Estimates for ideal, clean interfaces

Ca2SiO4(100) covered by SrZn2P2(10-11); ML-r2SCAN+rVV10; work of separation: 0.82 J/m²
MgH2(100) covered by TlF3(010); ML-r2SCAN+rVV10; work of separation: 2.32 J/m²
Sr3Sn2O7(100) covered by W2B(001); ML-r2SCAN+rVV10 (remark: this method failed a lab check: work of separation); work of separation: 1.66 J/m²
MgSe(100) covered by SrN2O6(100); ML-r2SCAN+rVV10; work of separation: 0.37 J/m²